{"formula": "a-As6Te36Se58", "xc": "ML-r2SCAN+rVV10", "remark": "a learned potential made the glass", "ρ [g/cm^3]": 4.9}
{"formula": "amorphous Sn58Ge28Si14 oxide", "xc": "ML-r2SCAN+rVV10", "remark": "a learned potential made the glass", "ρ [g/cm^3]": 5.3}
{"formula": "a-Ge11As11Sb23Se55", "xc": "ML-r2SCAN+rVV10", "remark": "a learned potential made the glass", "ρ [g/cm^3]": 4.8}
{"formula": "amorphous Si93Na7 oxynitride with 23% N", "xc": "ML-r2SCAN+rVV10", "remark": "a learned potential made the glass", "ρ [g/cm^3]": 2.5}